Rough figures, taken from calculations and perturbed at random.

We report the approximate DFT (r2SCAN) rigid work of separation for largely disordered PtTi on amorphous HfO2, interfacial oxygen 4.5 nm⁻² (remark: a learned potential made the glass) as about 4.71 J/m2.
For the E_seg (from bulk Si) of As in place of Si at the interface of GaP on Si(001) (1.69×10¹⁴ per cm²), approximate DFT (r2SCAN) yields about -0.1 eV.
In the approximate hybrid DFT (HSE06) description of Se on Si's site next to interstitial N in diamond cubic Si (Fd-3m), the association energy for neutral pair from neutral constituents (positive = bound) is about 1.58 eV.
Approximate hybrid DFT (HSE06) puts the metastable E_CBM - E(2+/+) for H_{i}–Si_{N} in β-Si3N4 at about 3.1 eV.
For B_{Al}–B_{Al} in AlN, the association energy for neutral pair from neutral constituents (positive = bound) expected from approximate hybrid DFT (HSE06) is 0.24 eV.
What does approximate DFT (r2SCAN) give for the rigid work of separation of crystalline Ni on amorphous ZrO2, interfacial oxygen 2 nm⁻² (remark: a learned potential made the glass)? 2.32 J/m2.
Q: What is the approximate hybrid DFT (HSE06) metastable E_CBM - E(2+/+) for Ti_{Hf}–S_{O} in monoclinic HfO2? A: 2.91 eV.
With the approximate DFT (r2SCAN) functional, the ΔE (substituting for Al in bulk In0.5Al0.5As, relative to the main interface site) for Zn in place of Al, Ga or In at the interface of In0.5Al0.5As on In0.5Ga0.5As(001) (1.44×10¹⁴ per cm²) works out to about 0.17 eV.
[approximate DFT (r2SCAN)] The E_mig for 3D diffusion for diffusion of carbon-site aluminum via carbon vacancies in diamond-cubic C (Fd-3m, cubic, doubly negative, unpaired electrons: 1) (remark: The r2SCAN search in the smaller supercell gave a path whose top lies 0.2 eV above this path's highest saddle in that same cell) is 6.7 eV.
Within the approximate DFT (r2SCAN) approximation, the upper bound on the migration barrier in the (0 1 0) plane for Fe_{i} diffusion in ordered ferroelectric Hf0.5Zr0.5O2 (Pc, monoclinic, triply positive, unpaired electrons: 1) (remark: If the spin changes on the way, to 3 unpaired electrons, the barrier in r2SCAN in the smaller cell could be as low as 2.37 eV; If the spin changes on the way, to 5 unpaired electrons, the barrier in r2SCAN could be as low as 2.23 eV; If the spin changes on the way, to 5 unpaired electrons, the barrier in HSE06 could be as low as 2.06 eV) takes the value about 3.23 eV.
The entry for a HfSe2/WTeS van der Waals heterostructure records the approximate r2SCAN+rVV10 with HSE06 band edges ΔEc (top layer relative to the bottom layer) as about -0.28 eV.
With the approximate DFT (r2SCAN) functional, the association energy for (C_{N}–C_{N})^{+} from C_{N}^{0} + C_{N}^{+} (positive = bound) for C_{N}–C_{N} in cubic BN works out to 1.1 eV.
Next is a HfNI/GaS van der Waals heterostructure, where approximate r2SCAN+rVV10 with HSE06 band edges puts the ΔEc (top layer relative to the bottom layer) at about -0.01 eV.
The approximate hybrid DFT (HSE06) number for the association energy for neutral pair from neutral constituents (positive = bound) of Sc_{Zr}–C_{O} in m-ZrO2 is about 3.1 eV.
The approximate DFT (r2SCAN) value of the three-dimensional diffusion barrier (upper limit) for Li_{i} diffusion in orthorhombic YF3 (Pnma, orthorhombic, singly positive) is about 1.46 eV.
